compound	space group	case	theory	result
CsGaP₂	#113	(101) surface plane	ML-r2SCAN+rVV10	ionization potential 3.18 eV
Ni2MoAg	P4/mmm	-	ML-r2SCAN	energy of formation 0.12 eV per atom